According to ML-r2SCAN + SOC, ZrPN3 [C2/c] has a VB spin splitting of 0.00 meV.
According to ML-r2SCAN + SOC, CaAs<sub>2</sub>Se<sub>4</sub> [#166] has a VB spin splitting of 0.00 meV.
According to ML-r2SCAN + SOC, Rb<sub>2</sub>Sb<sub>4</sub>O<sub>11</sub> [#12] has a VB spin splitting of 0.00 meV.
According to ML-r2SCAN + SOC, Bi(CO3)(OH) [P212121] has a VB spin splitting of 6.58 meV.
At the ML-r2SCAN + SOC level, Rb<sub>3</sub>Bi<sub>2</sub>(NO<sub>3</sub>)<sub>3</sub>F<sub>6</sub> [#15] shows a VB spin splitting of 0.00 meV.
At the ML-r2SCAN + SOC level, KSrH<sub>3</sub> [#221] shows a VB spin splitting of 0.00 meV.
According to ML-r2SCAN + SOC, HgZnTe2 [Pnma] has a VB spin splitting of 0.00 meV.
At the ML-r2SCAN + SOC level, BeInPO<sub>4</sub> [#33] shows a VB spin splitting of 0.02 meV.